iridium (001)/molybdenum monocarbide (10−10) (tungsten carbide type) by ML-r2SCAN+rVV10 (remark: this method failed a lab check) => reversible work per unit area to separate the interface into two free surfaces 5.70 J/m2
1L-GaS in contact with dicalcium nitride by ML-r2SCAN+rVV10 with HSE06 band edges (remark: this method failed a lab check) => Schottky barrier to the conduction band 0.34 eV